Machine-learning estimates.

Calculations on Bi-site Se (SeBi) in Cs₄K₆Rb₅In₃Sn₂Bi₁₀ in Ibam, orthorhombic with ML-r2SCAN+rVV10 with HSE06 band edges (remark: further charges may be stable) yield a (0/+) thermodynamic transition level above the valence band edge of 0.72 eV.
Calculations on Mg-site Cr (CrMg) in MgSiAs₂ in I-42d, tetragonal with ML-r2SCAN with HSE06 band edges (remark: further charges may be stable) yield a (0/+) thermodynamic transition level above the valence band edge of 0.35 eV.
Calculations on Ga-site Zr (ZrGa) in Ag₂Ga₂SeS₃ in C2, monoclinic with ML-HSE06 (remark: further charges may be stable) yield a (0/+) thermodynamic transition level above the valence band edge of 1.89 eV.
With ML-r2SCAN with HSE06 band edges, we obtain for Li-site Rh (RhLi) in Li₃BS₃ in Pnma, orthorhombic (remark: further charges may be stable) a (0/+) thermodynamic transition level above the valence band edge of 1.68 eV.
With ML-HSE06, we obtain for Ir on N's site in Ba3SbN in P63/mmc (remark: further charges may be stable) a (0/+) thermodynamic transition level above the valence band edge of 0.47 eV.
With ML-r2SCAN with HSE06 band edges, we obtain for Ga-site Co (CoGa) in gallium nitride (GaN) in F-43m, cubic (remark: further charges may be stable) a (0/+) thermodynamic transition level above the valence band edge of 0.77 eV.
Calculations on Sb-site O (OSb) in Ca₆Sb₂AsN in P2₁/c, monoclinic with ML-r2SCAN+rVV10 with HSE06 band edges (remark: further charges may be stable) yield a (0/+) thermodynamic transition level above the valence band edge of 1.07 eV.
Calculations on In-site Al (AlIn) in sodium thulium indium selenide (Na₃Tm₂InSe₆) in C2/m, monoclinic with ML-HSE06 (remark: further charges may be stable; 4f levels left out) yield a (0/+) thermodynamic transition level above the valence band edge of 0.09 eV.
With ML-HSE06, we obtain for Ag-site Sr (SrAg) in lanthanum scandium silver sulfide (LaScAg₂S₄) in Cmm2, orthorhombic (remark: further charges may be stable) a (0/+) thermodynamic transition level above the valence band edge of 1.88 eV.
With ML-HSE06, we obtain for an Ir-on-Sr antisite (IrSr) in strontium iridium oxide (SrIr₂O₄) in Pnma, orthorhombic (remark: further charges may be stable) a (0/+) thermodynamic transition level above the valence band edge of 0.40 eV.
With ML-HSE06, we obtain for a Te vacancy (VTe) in BaTeS₃ in Pnma, orthorhombic (remark: further charges may be stable) a (0/+) thermodynamic transition level above the valence band edge of 0.80 eV.
With ML-HSE06, we obtain for the Zn self-interstitial (Znᵢ) in ZnSiO₃ in R3c, rhombohedral (remark: further charges may be stable) a (0/+) thermodynamic transition level above the valence band edge of 4.95 eV.